# Approximate values from a learned model for possibly hypothetical materials (not first-principles results)

Q: What does ML-r2SCAN+rVV10 with HSE06 band edges give for a tetragonal TiAl3(001)/tetragonal AlGaAs2(112) [zincblende (110)] stack (remark: this method failed a lab check)?
A: The electron barrier is 0.82 eV.

Task: estimate the ML-r2SCAN result for trigonal CdGe5Te6 in P3m1.
Answer: bulk modulus 32.5 GPa

Task: estimate the ML-r2SCAN result for cubic Mo2Cu in Fd-3m.
Answer: phonon-limited resistivity at 300 K 16.2 μΩ cm

Q: What does ML-r2SCAN give for the dilute limit of W doping in tetragonal Al in I4/mmm?
A: The heat of solution from its element is 0.10 eV.

Task: estimate the ML-HSE06 result for GeOI2Br in P42/mnm.
Answer: formation energy -0.56 eV per atom

Q: What does ML-r2SCAN+rVV10 give for the CaF2(111)–Pb(111) interface (remark: this method failed a lab check)?
A: The work of separation is 0.27 J/m².

Q: What does ML-r2SCAN, quasi-harmonic to first order give for hexagonal LiCe4Si6Al6 in P6/mmm?
A: The mean linear thermal expansion at 300 K by r2SCAN is 12.7 10⁻⁶/K.

Task: estimate the ML-r2SCAN result for monoclinic Zn2HgMg2S5 in P2_1.
Answer: predicted band gap 2.38 eV

Task: estimate the ML-r2SCAN result for the (140) facet of orthorhombic Sc5Sn4Ge10Bi7 in Ama2.
Answer: work function 4.23 eV

Q: What does ML-r2SCAN give for trigonal PdCdSeO6 in P-31c?
A: The electronic permittivity is 5.86.

Q: What does ML-r2SCAN with hybrid band edges give for the interface between GexCa1−xO (x = 0.8) and 4H-SiC (remark: a learned potential made the glass; this method failed a lab check)?
A: The electron barrier is -0.24 eV.

Task: estimate the ML-r2SCAN result for Ca3Zn2 in I4/mmm.
Answer: phonon-limited resistivity at 300 K 17.4 μΩ cm

Q: What does ML-r2SCAN give for Ca3CdF8 in Pm-3m?
A: The electron effective mass is 0.64 electron masses.

Q: What does ML-r2SCAN give for orthorhombic Pb6Pd5Co5 in Pmma?
A: The formation energy is 0.00 eV per atom.

Task: estimate the ML-HSE06 result for the (010) surface of CuAl4As3TeSe in Imm2 (from the bulk band edges).
Answer: ionization energy 5.33 eV

Q: What does ML-PBEsol give for tetragonal GaTiCaSi in P4/mmm?
A: The shear modulus is 41.6 GPa.